Machine-learning estimates, not calculations

Task: estimate the ML-estimated HSE06 hybrid DFT result for the complex formed by the beryllium interstitial and zinc incorporated on the boron sublattice in h-BN.
Answer: binding energy (positive if they attract) (between neutral defects) 3.71 eV